Learned estimates of DFT results for known or invented materials (not calculations)

At the ML-r2SCAN level, Se₆₆Ge₂₂Si₁₂ glass (remark: a learned potential made the glass) shows a static dielectric constant of 7.5. According to ML-r2SCAN, amorphous Si53P25Al22 oxide (remark: a learned potential made the glass) has a static dielectric constant of 4.2. According to ML-r2SCAN, amorphous N37Si29Nb24H10 at 2.983 g/cm³ (remark: a learned potential made the glass) has a static dielectric constant of 14. According to ML-r2SCAN, Ta₂O₅-SnO₂-ZnO glass (molar ratio 23.5:39.5:37) (remark: a learned potential made the glass) has a static dielectric constant of 16. At the ML-r2SCAN level, Nb₂O₅-Lu₂O₃-CaO glass (molar ratio 51.9:36.8:11.3) (remark: a learned potential made the glass) shows a static dielectric constant of 18. At the ML-r2SCAN level, amorphous Ni68Mg32 oxide (remark: a learned potential made the glass) shows a static dielectric constant of 12. According to ML-r2SCAN, amorphous Hf79Al21 oxide (remark: a learned potential made the glass) has a static dielectric constant of 17. At the ML-r2SCAN level, Te₅₉Se₃₂Ge₉ glass (remark: a learned potential made the glass) shows a static dielectric constant of 24.